Estimates, from a fitted model

For each compound: ML-estimated volume per atom [Å³]; ML-estimated temperature of fusion [kelvins]
Si₅H₄AuO₃N₂F₃ = 14.33 610
CrBaAsO = 19.72 1700
ZrP12Ru2 = 15.79 1500
MnSnH24C6N6O12 = 9.36 500
La₂Te₂OF₆ = 18.43 1100
YMgAgS3 = 20.9 1400
Na6Be2C4SO16 = 11.85 1000
K₂ReC₄N₄Cl₂ (P2₁/c) = 20.4 580
Pr₃NbSiO₉ (P2₁/c) = 13.48 2000
CsBa4Bi3O = 39.3 1300
Tb0.5Gd0.5ScO3 = 12.58 2400
Ga₂Ni₃O₂ = 11.28 1300
CdH5C5O6 (P21/c) = 10.33 570
Ce₃RbN₆ (P2/m) = 16.59 1600
Fe₄N₁₃S₄O₁₂ = 14.86 610
Ga6S7 = 21.9 1300
Na₃Ga₂Mo₃O₁₂ = 12.98 1200
Gd₃Pd₅Al₁₉ = 17.54 1500
MnCuAg₁₂F₂₁ = 14.12 710
Yb₄Ge₂S₃O₇ = 14.38 1800
NaEu₂H₂IO₆ = 13.16 1200
La9PrErSb3O24 = 14.94 2200
In₆MgSi₄ = 22.7 680
CsIr₄O₈ = 13.20 1700